Machine-learning estimates, not calculations

Q: What does estimated HSE06 give for the B_Zr-V_Zr complex in monoclinic ZrO2 (remark: shallow levels aren't counted)?
A: The depth of the -3/-5 level below the CBM is 2.94 eV.

Task: estimate the estimated HSE06 result for Zr at an Al site beside a F_O substitution in theta-Al2O3 [C2/m] (remark: shallow levels aren't counted).
Answer: 0/-1 transition level relative to the CBM (downward) 0.68 eV

Task: estimate the ML-HSE06 result for a complex of Hf on the Ga site and an extra, interstitial Cl atom in wurtzite GaN (remark: shallow levels aren't counted).
Answer: energy of the +2/+1 transition below the conduction band bottom 1.4 eV

Q: What does surrogate HSE06 give for a nearest-neighbor pair of substitutional silicon on the tungsten sublattice and a cadmium atom occupying a tungsten site in 2H-WS2 [P63/mmc] (remark: shallow levels aren't counted)?
A: The E_C − ε(-2/-3) is 0.14 eV.

Q: What does ML-estimated HSE06 give for the Ga_O-Ti_Hf complex in Hf0.5Zr0.5O2 in hafnia's polar orthorhombic form, with Hf and Zr in alternate (001) planes (remark: shallow levels aren't counted)?
A: The transition level below conduction band (-4/-5) is 0.01 eV.

Task: estimate the ML-HSE06 result for a Ni interstitial beside Ga substituting for Be in wurtzite BeO (remark: shallow levels aren't counted).
Answer: +3/+2 thermodynamic level below the CBM 7.57 eV

Q: What does estimated HSE06 give for a vacancy on the Si sublattice and Re on the Zr sublattice on neighbouring sites in zircon, ZrSiO4 (remark: shallow levels aren't counted)?
A: The energy of the +3/+2 transition below the conduction band bottom is 5.71 eV.

Task: estimate the ML-HSE06 result for a complex of Sc at a site normally held by In and W at a site normally held by In at nearest-neighbour separation in InGaZnO4 [P2/m] (an ordered alloy) (remark: shallow levels aren't counted).
Answer: energy of the +3/+2 transition below the conduction band bottom 0.9 eV